Surrogate-model predictions for materials that may not exist (not simulated directly):

* orthorhombic Zr3AgHg2 (Cmmm), neutral missing mercury atom, Hg-rich growth conditions: ML-r²SCAN E_f 2.2 eV